| Formula | Method | Remark | Energy of formation from the elements [eV per atom] |
|---|---|---|---|
| amorphous Sb51P11Lu4Se34 | ML-r²SCAN+rVV10 | a learned potential made the glass | -0.12 |
| amorphous Ag66Sr22Zn9Bi3 oxide | ML-r²SCAN+rVV10 | a learned potential made the glass | -1.15 |
| amorphous C56P35Mg9 oxide | ML-r²SCAN+rVV10 | a learned potential made the glass | -2.24 |
| amorphous Zr60Co23Ta17 | ML-r2SCAN | a learned potential made the glass | 0.03 |
| amorphous Sb10Ge90 | ML-r²SCAN+rVV10 | a learned potential made the glass | 0.20 |
| amorphous Zr66H34 (ρ = 2.115 g/cm³) | ML-r²SCAN+rVV10 | a learned potential made the glass | -0.27 |
| amorphous Si43Al35B12Hf10 oxide | ML-r²SCAN+rVV10 | a learned potential made the glass | -3.04 |
| amorphous Ge57Si6Te37 | ML-r²SCAN+rVV10 | a learned potential made the glass | 0.11 |
| amorphous Ge24S76 | ML-r²SCAN+rVV10 | a learned potential made the glass | -0.18 |
| amorphous Si0.96Ca0.04O1.499N0.307 | ML-r²SCAN+rVV10 | a learned potential made the glass | -2.59 |
| amorphous Ge54La25Ni21 oxide | ML-r²SCAN+rVV10 | a learned potential made the glass | -2.29 |
| amorphous Al0.53Mg0.19Zr0.18Si0.1O1.222N0.216 | ML-r²SCAN+rVV10 | a learned potential made the glass | -2.91 |
| amorphous Zr34Al24Nb22Ir20 oxide | ML-r²SCAN+rVV10 | a learned potential made the glass | -3.00 |
| amorphous Si56Zr16Se28 | ML-r²SCAN+rVV10 | a learned potential made the glass | -0.34 |
| amorphous 30.9Al2O3-52.9SiO2-16.2Ta2O5 (mol%) | ML-r²SCAN+rVV10 | a learned potential made the glass | -3.04 |
| amorphous Zr0.7Si0.24Y0.06O0.865N0.737 | ML-r²SCAN+rVV10 | a learned potential made the glass | -2.56 |
| amorphous Sr0.5Zr0.31Hf0.19O0.6N0.6 | ML-r²SCAN+rVV10 | a learned potential made the glass | -2.39 |
| amorphous Hf0.79Si0.21O0.478N1.015 | ML-r²SCAN+rVV10 | a learned potential made the glass | -2.19 |
| amorphous Ba62Al38 | ML-r2SCAN | a learned potential made the glass | -0.13 |
| amorphous Zr72La28 oxide | ML-r²SCAN+rVV10 | a learned potential made the glass | -3.71 |
| amorphous As9In8Sb64Te19 | ML-r²SCAN+rVV10 | a learned potential made the glass | 0.04 |
| amorphous Ge22S46Te32 | ML-r²SCAN+rVV10 | a learned potential made the glass | -0.13 |
| amorphous 58.2SnO2-27.7In2O3-14.2B2O3 (mol%) | ML-r²SCAN+rVV10 | a learned potential made the glass | -1.90 |
| amorphous Si66Ir34 oxide | ML-r²SCAN+rVV10 | a learned potential made the glass | -2.51 |